Estimated by a model fitted to DFT

manganese bismuth (10-10) grown on BaHfN2 (001) by surrogate r²SCAN+rVV10 (remark: this method failed a lab check: work of separation) -> work of interfacial separation 0.64 J m-2